Estimates only: a machine-learned model predicted what each named method would give, and no value below is a calculation or measurement. Some random noise has been added.

Evaluating the interfacial segregation energy (energy at the preferred interface site, taking the semiconductor interior as zero) for an interstitial Na atom at the interface of SiGe(001) with an overlayer of amorphous Dy0.9Si0.1O1.55 (remark: an idealized interface; a learned potential made the glass) with ML-predicted r2SCAN gives about -3.2 eV.
The table lists the ML-predicted r2SCAN segregation energy (negative when the best interface site is more stable than a site inside the semiconductor) for an interface between NbGe2 and Si(110) containing one Ga atom in place of a host Si atom (remark: an idealized interface) as -1.2 eV.
Our ML-predicted r2SCAN estimate of the segregation energy (negative when the best interface site is more stable than a site inside the semiconductor) for one Mn atom in an interstitial position in the interfacial region of Ti5Si3/Ge(110) (remark: an idealized interface) is -3.79 eV.
Based on ML-predicted r2SCAN, the segregation energy (final minus initial energy as the dopant leaves the semiconductor interior for the best interface site) for Cu at an interstitial site in the interfacial region of amorphous Al0.9Mg0.1O1.45/SiGe(001) (remark: an idealized interface; a learned potential made the glass) is estimated at -1.0 eV.
Note that the ML-predicted r2SCAN bulk-to-interface segregation energy for one vanadium atom in an interstitial position at the interface of Si(110) with an overlayer of TiPt3 (remark: an idealized interface) is about -2.3 eV.
For the interfacial dopant segregation energy of the TiCu2Al/Si(111) heterointerface hosting an extra O atom between lattice sites (remark: an idealized interface), ML-predicted r2SCAN yields -0.74 eV.
Within ML-predicted r2SCAN, the segregation energy (dopant energy at the best interface site minus that inside the semiconductor) for the HfMo2/Si(001) heterointerface hosting interstitial Ag (remark: an idealized interface) comes to about -2.2 eV.
The ML-predicted r2SCAN number for the segregation energy (minimum dopant energy over interface sites minus its energy within the semiconductor) of one Al atom in place of a host Si atom located at the Si(110)/Pt2Si boundary (remark: an idealized interface) is -2.0 eV.
Method: ML-predicted r2SCAN; property: segregation energy; structure: the Zn (hcp)/Ge(001) interface with a substitutional Sn atom (remark: an idealized interface); value: -0.4 eV.
System: a single Zn interstitial at the interface that Si(001) forms with TaS2 (remark: an idealized interface); functional: ML-predicted r2SCAN; interfacial segregation energy (energy at the preferred interface site, taking the semiconductor interior as zero): -3.14 eV.
The entry for the Re/Si(110) interface with the Sb_Si substitutional defect (remark: an idealized interface) records the ML-predicted r2SCAN interfacial dopant segregation energy as -0.97 eV.
Method: ML-predicted r2SCAN; property: segregation energy (minimum dopant energy over interface sites minus its energy within the semiconductor); structure: Si substituting for Ge at the boundary between Ge(110) and a film of CuAl2 (relaxed from COD 9012196) (remark: an idealized interface); value: 0.3 eV.
With exchange and correlation described by ML-predicted r2SCAN, the segregation energy per dopant atom for the Fe interstitial at the buried interface of Zn (hcp)-covered Ge(001) (remark: an idealized interface) is about -2.2 eV.
For N on the Si sublattice at the Si(110) face beneath a layer of WN (WC type) (remark: an idealized interface), the ML-predicted r2SCAN segregation energy (minimum dopant energy over interface sites minus its energy within the semiconductor) is -3.13 eV.
